Surrogate-model predictions

Within ML-predicted HSE06, a Na interstitial beside a B atom occupying a Ga site in beta-Ga2O3 is found to have a complex binding energy with E_F at the conduction band's bottom of 0.47 eV.
Within ML-HSE06, a silicon atom occupying an oxygen site beside substitutional iodine on the oxygen sublattice in baddeleyite (ZrO2) (remark: shallow levels aren't counted) is found to have a +7/+5 transition level relative to the CBM (downward) of 3.08 eV.
Nb on C's site next to Sn on C's site in diamond was studied in estimated HSE06, where its equilibrium binding energy at mid-gap equals -0.64 eV.
Within surrogate r2SCAN, the +3 state of Cr_int in CdTe (zinc-blende) is found to have a rate-limiting migration barrier of 0.98 eV.
The +4 state of the interstitial Cr atom in LaAlO3 (rhombohedral) was studied in estimated r2SCAN, where its migration barrier equals 2.18 eV.
The nearest-neighbour configuration of a single Be atom replacing Si and one Sb atom in place of a host Si atom in α-quartz SiO2 was studied in ML-predicted HSE06, where its defect-pair binding energy for Be_Si(0) + Sb_Si(+1) → Be_Si–Sb_Si(+1) equals 0.76 eV.
The nearest-neighbour configuration of H at an interstitial site and an extra Cu atom between lattice sites in bulk 2H-WSe2 was studied in surrogate HSE06 (remark: shallow levels aren't counted), where its +1/0 charge-state transition energy above the VBM equals 0.78 eV.
Within estimated HSE06, a complex of the Sn-on-Ga substitution and C at a site normally held by Ga at nearest-neighbour separation in zinc-blende GaSb in F-43m is found to have a pair binding energy (C_Ga(-1) + Sn_Ga(+1) → C_Ga–Sn_Ga(0)) of 0.43 eV.
Within surrogate HSE06, a complex of an In_Mo substitution and the sulfur vacancy in 2H-MoS2 is found to have a pair binding energy (In_Mo(-2) + v_S(0) → In_Mo–v_S(-2)) of 0.64 eV.
Within surrogate r2SCAN, the -2 state of the S interstitial in YOF (rhombohedral) is found to have an energy barrier for diffusion (excluding formation) of 1.56 eV.
Within ML-estimated r2SCAN, P interstitial with charge 0 in Ge (diamond-cubic) is found to have an activation energy for migration of 0.36 eV.
Within ML-predicted HSE06, C on B's site next to interstitial K in zinc-blende BAs (remark: shallow levels aren't counted) is found to have a +1/0 ionization level above the VBM of 0.87 eV.
Within ML-estimated HSE06, a complex of C in place of one B atom and interstitial Cu in h-BN in P63/mmc is found to have a defect-pair binding energy for C_B(0) + Cu_i(-1) → C_B–Cu_i(-1) of 1.4 eV.
A single Ba atom replacing Ge directly beside the B_Si substitutional defect in zinc-blende SiGe (an ordered alloy) was studied in ML-HSE06, where its binding energy (positive if they attract) (B_Si(-1) + Ba_Ge(+2) → B_Si–Ba_Ge(+1)) equals 1.34 eV.
A single P atom replacing O as a nearest neighbour of substitutional Ge on the La site in A-type La2O3 was studied in ML-predicted HSE06 (remark: shallow levels aren't counted), where its transition level for 0/-2 relative to the VBM equals 3.75 eV.
Within ML-estimated HSE06, a complex of a Fe atom at an interstitial site and an extra, interstitial Ga atom in zinc-blende GaP in F-43m is found to have a charge-conserving binding energy for Fe_i(0) + Ga_i(+1) → Fe_i–Ga_i(+1) of 0.47 eV.
The 1NN complex of K at a site normally held by Mg with the Ca_Mg substitutional defect in rock-salt MgO was studied in ML-estimated HSE06 (remark: shallow levels aren't counted), where its +2/+1 thermodynamic level (from VBM) equals 0.04 eV.
The Cu_Al-Ga_O pair in θ-Al2O3 in C2/m was studied in surrogate HSE06 (remark: shallow levels aren't counted), where its thermodynamic +1/0 level above the valence band equals 3.24 eV.
The Cu_i-Fe_i pair in diamond cubic Si in Fd-3m was studied in ML-predicted HSE06, where its binding energy for Cu_i(+1) + Fe_i(0) → Cu_i–Fe_i(+1) equals 0.31 eV.
Within ML-predicted HSE06, the P_W-Sr_W pair in tungstenite (WS2) in P63/mmc is found to have a binding energy at E_F = the conduction band's bottom of -0.31 eV.
The Co interstitial with charge +2 in Y3Al5O12 in Ia-3d (garnet) was studied in estimated HSE06, where its migration barrier equals 0.67 eV.
A nearest-neighbor pair of a N atom occupying an O site and substitutional In on the Ge sublattice in alpha-quartz GeO2 in P3121 was studied in ML-HSE06 (remark: shallow levels aren't counted), where its ε(0/-1) referenced to the valence band edge equals 2.69 eV.
Be on Zr's site next to Mg on Zr's site in HfZrO4 in Pc (an ordered alloy) was studied in ML-predicted HSE06 (remark: shallow levels aren't counted), where its transition level above valence band (+1/0) equals 0.69 eV.
Within ML-HSE06, the Sn-on-Ga substitution immediately neighbouring Cl at a site normally held by N in wurtzite GaN is found to have an association energy for Cl_N(+2) + Sn_Ga(+1) → Cl_N–Sn_Ga(+3) of -1.42 eV.
The 1NN complex of interstitial Li with an extra Mn atom between lattice sites in rutile SnO2 in P42/mnm was studied in ML-HSE06, where its pair binding energy (Li_i(+1) + Mn_i(+2) → Li_i–Mn_i(+3)) equals -0.54 eV.
Within ML-predicted r2SCAN, the +2 state of Zr atom at an interstitial site in LiTaO3 (rhombohedral) is found to have an activation energy for migration of 2.19 eV.
Within ML-estimated HSE06, the interstitial Ti atom in charge state 0 in zinc-blende InP is found to have a migration barrier of 1.21 eV.
Within ML-estimated HSE06, the In interstitial and Hf at a site normally held by Zn on neighbouring sites in InGaZnO4 in P2/m (an ordered alloy) (remark: shallow levels aren't counted) is found to have a transition level above valence band (+3/+2) of 2.69 eV.
The nearest-neighbour configuration of one Ti atom in place of a host Hf atom and Nb occupying one Hf site in monoclinic HfO2 in P21/c was studied in ML-estimated HSE06, where its binding energy (positive if they attract) (Fermi level at the host's own trapped hole's level) equals -0.1 eV.
The Si_Al-Sn_Al complex in zinc-blende AlAs was studied in ML-predicted HSE06, where its neutral-state association energy equals -0.15 eV.
A carbon atom occupying a zinc site paired with a selenium atom occupying a zinc site in zinc-blende ZnSe was studied in surrogate HSE06, where its binding energy (positive if they attract) (C_Zn(+2) + Se_Zn(0) → C_Zn–Se_Zn(+2)) equals 0.52 eV.
Within ML-HSE06, a single Be atom replacing Si and a single N interstitial side by side in 4H-SiC is found to have a binding energy for Be_Si(0) + N_i(+1) → Be_Si–N_i(+1) of 3.28 eV.